Predictions of a model fitted to DFT for known or invented materials (not simulated directly)

ML-r²SCAN run on PdSn4 on 4H-SiC(0001) finished: interface energy = 1.56 J/m²
ML-r²SCAN run on Fr₂PaF₇ (space group C2/c) finished: hole mass = 15.1 m_e
ML-r²SCAN run on Na₆UO₆ (space group R3̄m), neutral O vacancy, μ_O at the O-rich limit finished: formation energy = 5.02 eV
ML-r²SCAN with HSE06 band edges run on Sm₃AlS₆ (space group Cmc2₁), interstitial S (remark: further charges may be stable; 4f levels left out) finished: transition level above valence band (+1/0) = 0.64 eV
ML-r²SCAN with hybrid band edges run on single-layer MoS₂/a-NdO₀.₉₁N₀.₃₉ interface (remark: a learned potential made the glass; this method failed a lab check; 4f levels left out) finished: electron barrier = 2.15 eV
ML-HSE06 with spin-orbit coupling run on AlSi2AsTe6 (space group R3) finished: predicted band gap = 1.18 eV
ML-r²SCAN+rVV10 run on Re₃I₅Cl₄ (space group P2₁/m) finished: hole mass = 8.1 m_e
ML-HSE06 run on Mn₂Co₂SiSn (space group P6̄2m) finished: predicted band gap = 0.00 eV
ML-r²SCAN+U run on Sr₂Ca₂PtWSe₈ (space group Fd3̄m) finished: bulk modulus = 45.1 GPa
ML-r²SCAN, quasi-harmonic to first order run on Ti3MnRh (space group Pm-3m) finished: mean linear thermal expansion at 300 K by r2SCAN = 7.4 10⁻⁶/K
ML-r²SCAN+U run on ScFeO₂F₂ (space group Pmc2₁) finished: electron effective mass = 23.2 electron masses
ML-r²SCAN+rVV10 with HSE06 band edges run on diamond-type C(001)/Pd(111) interface finished: electron barrier = 4.44 eV